Estimates, from a fitted model

Table. ML-estimated Young's modulus [GPa].
LaMn₂: 62
Ce₃Mn₄In₄: 77
Pd₀.₆Pt₀.₄: 160
Hf₀.₈V₀.₂C: 440
Y₄Mo₃O₁₄: 160
Nb0.18V0.82Se: 130
InSeF: 54
Pr₀.₇Nd₀.₃: 39
CaNi3Te4O12: 90
tetragonal SrAg₂O₂ (space group I4₁/amd, #141): 67
Ni2.736Pd0.304Al0.88Ta0.08: 210
HfP₂Se₇: 25
ZrGe: 190
cubic P₀.₆₉HO₀.₃₁ (space group Fm3̄m, #225): 17
Y₀.₅Er₀.₅RhB₄: 330
Zr₂.₇₈Pt₀.₂₂In: 130
PbSe₁.₃₆₈S₀.₆: 51
tetragonal Y₂CdSi₂ (space group P4/mbm, #127): 150
Ti₀.₄Zr₀.₆B₂: 539
ScSb3: 72
MnNiP: 200
Sc₃GaTe: 110
TmAs₀.₂P₀.₈O₄: 170
Rh2AlO4: 200